Approximate values from a learned model for real and hypothetical materials (not first-principles results).

Be₃P₂ (triberyllium diphosphide) [I4̄2d, #122], O at the Be position (OBe); ML-HSE06 (remark: further charges may be stable); (0/-1) acceptor level above the valence band: 0.82 eV
Cd1 Ge2 P4 Zn1 [I4̄, #82]; ML-r²SCAN; modulus of rigidity (G): 46.1 GPa